Surrogate-model predictions for real and hypothetical materials

compound & functional & remark & energy of formation [eV/atom] \\
\hline
Zr-Hf-O-N glass (cation ratio Zr:Hf = 86:14, N/(N+O) = 0.42) & ML-r2SCAN+rVV10 & a learned potential made the glass & -2.79 \\
In₀.₇₃Si₀.₂₇Ox glass & ML-r2SCAN+rVV10 & a learned potential made the glass & -2.13 \\
amorphous Si38Ga25In23Sn14 oxide & ML-r2SCAN+rVV10 & a learned potential made the glass & -2.27 \\
non-crystalline Fe–Hf–B (75 at.% Fe, 15 at.% Hf and 10 at.% B) & ML-r²SCAN & a learned potential made the glass & 0.02 \\
Nb₀.₇Mg₀.₃Ox glass & ML-r2SCAN+rVV10 & a learned potential made the glass & -2.89 \\
amorphous Hf50Al30Si20 oxynitride with 50% N & ML-r2SCAN+rVV10 & a learned potential made the glass & -2.41 \\
Ba–In–Ge–Se glass (57 at.% Ba, 14 at.% In, 10 at.% Ge and 19 at.% Se) & ML-r2SCAN+rVV10 & a learned potential made the glass & -0.94 \\
Hf₀.₆₂Si₀.₂₄Sc₀.₁₄Ox glass & ML-r2SCAN+rVV10 & a learned potential made the glass & -3.55 \\
amorphous Zr47N31Cu13B9 & ML-r²SCAN & a learned potential made the glass & -1.04 \\
Si₀.₃₁₉B₀.₄₈₉N₀.₁₉₁:H glass (53 at.% H, 2.054 g/cm3) & ML-r2SCAN+rVV10 & a learned potential made the glass & -0.06 \\
non-crystalline Ta–Ni–La (63 at.% Ta, 22 at.% Ni and 15 at.% La) & ML-r²SCAN & a learned potential made the glass & 0.10 \\
amorphous In61Sn21Al18 oxide & ML-r2SCAN+rVV10 & a learned potential made the glass & -2.02 \\